CdO12S3Ti in R3c by ML-r2SCAN → largest shear thickness coupling k2 1.2 %
HfLi2O3 in Cmc2_1 by ML-r2SCAN → largest shear thickness coupling k2 16.5 %
Li4V2ZnCu2S9 in P-42m by ML-r²SCAN and HSE06 → largest shear thickness coupling k2 0.6 %
Mg8Sb14Se15S14 in Cm by ML-r2SCAN → largest shear thickness coupling k2 1.5 %
HgIn2Se3Te in P1 by ML-r²SCAN+rVV10 and r²SCAN → largest shear thickness coupling k2 3.7 %
As2Ca2Zn in Cmc2_1 by ML-r²SCAN+rVV10 and r²SCAN → largest shear thickness coupling k2 15.5 %
MgBeGe2P4 in I-4 by ML-r2SCAN → largest shear thickness coupling k2 0.0 %
BaMg2O6Te in R3 by ML-r2SCAN → largest shear thickness coupling k2 3.7 %
Ba2S5ZnZr in Cmc2_1 by ML-r2SCAN → largest shear thickness coupling k2 0.6 %
Ba8Mg3Zr4Ge6O31 in P-421m by ML-r²SCAN and HSE06 → largest shear thickness coupling k2 0.4 %
BeCs2S4Sn in I-42m by ML-r2SCAN → largest shear thickness coupling k2 0.7 %
BS5SiY in P3_1 by ML-r2SCAN → largest shear thickness coupling k2 1.3 %
Ag2BeSnSe4 in I-4 by ML-r2SCAN → largest shear thickness coupling k2 3.6 %
AlFeO6Rh2 in R3 by ML-r²SCAN+U and HSE06 → largest shear thickness coupling k2 2.1 %
FLaO3Pu in P-62c by ML-r2SCAN → largest shear thickness coupling k2 6.2 %
ISbSe in R3m by ML-r²SCAN+rVV10 and HSE06 → largest shear thickness coupling k2 2.7 %
AlGaMgSeTe3 in P1 by ML-r²SCAN+rVV10 and r²SCAN → largest shear thickness coupling k2 0.7 %
Gd3O6Sc in Cmc2_1 by ML-r²SCAN+U and HSE06 → largest shear thickness coupling k2 2.1 %
AsBi2Ga4SbSe6 in P1 by ML-r²SCAN+rVV10 and r²SCAN → largest shear thickness coupling k2 2.0 %
BrNbSe in R3m by ML-r²SCAN+rVV10 and HSE06 → largest shear thickness coupling k2 0.5 %
ordered Sr0.5Ca0.5Ge7N10 in P1 by ML-r2SCAN → largest shear thickness coupling k2 9.9 %
Ba2GeO13U4 in P3m1 by ML-r²SCAN+U and HSE06 → largest shear thickness coupling k2 3.4 %
Cu2CaGeTeS3 in Cm by ML-r2SCAN → largest shear thickness coupling k2 9.2 %
Cu3Al3SiSe8 in P-4 by ML-r2SCAN → largest shear thickness coupling k2 0.1 %
Mg15Zn7Sb7P9 in Cmc21 by ML-r²SCAN+rVV10 and r²SCAN → largest shear thickness coupling k2 0.6 %
Nb4SiTe4S4 in F-43m by ML-r²SCAN and PBEsol+U → largest shear thickness coupling k2 0.1 %
SrCaMnBO5 in C2 by ML-r²SCAN+U and HSE06 → largest shear thickness coupling k2 4.2 %
Na6MgO4 in P63mc by ML-r2SCAN → largest shear thickness coupling k2 1.5 %
CaNi2O8V2 in I4_1cd by ML-r²SCAN+U and HSE06 → largest shear thickness coupling k2 0.9 %
Al9B2CoO18 in P1 by ML-r²SCAN+U and HSE06 → largest shear thickness coupling k2 0.7 %
ClLi3S3Te in R3m by ML-r2SCAN → largest shear thickness coupling k2 4.4 %
GeIn2Te in I-42d by ML-r²SCAN+rVV10 and r²SCAN → largest shear thickness coupling k2 0.7 %